Estimates, from a fitted model

ML-estimated hardness H [GPa]:
Sc0.76V0.24C is 19.1
HfHLi is 3.91
Pr4Cu12Se13 is 2.02
lanthanum dodecaboride (Fm-3m) is 34.3
HoRhO3 is 13.0
V10Ga6C is 6.7
In0.9Bi0.1 is 0.51
Ni5GeB2 is 10.0
Sc2Sn3N6 is 14.3
Li6.24Au0.26Sn2 is 2.48
AgBiTe is 1.17
Pd5Ge is 3.79
Ta0.54Fe0.225Nb0.075Al0.16 (R-3m) is 11.8
Ga2SbS4 is 2.04
V4AlC3 is 5.1
P2O4.75Cl0.25 is 4.33
Ce5Si4 is 4.32
FeGa2.6Ge0.4 is 6.0
Ge2NBr5 is 1.04
Ta0.76Co0.24C is 17.2
Ti0.82Ta0.1Al0.78Si0.3 is 8.6
thallium(I) triiodide is 0.411
Ag3SbSe2S2 (Pmn2_1) is 1.11
MnPd2 is 3.25